# Learned estimates of DFT results for materials that may not exist

a-SiO<sub>2</sub>/a-HfO<sub>2</sub> (Cs oxide layer) by ML-DFT (r2SCAN) (remark: a learned potential made the glass; this method failed a lab check; the HfO2 is largely crystalline) -> gate threshold voltage shift -2.185 V
a-SiO<sub>2</sub>/a-HfO<sub>2</sub> heterostructure with a ternary oxide interlayer of 75 cation% Lu and 25 cation% Ba by ML-DFT (r2SCAN) (remark: a learned potential made the glass; this method failed a lab check; the HfO2 is largely crystalline) -> gate threshold voltage shift -0.580 V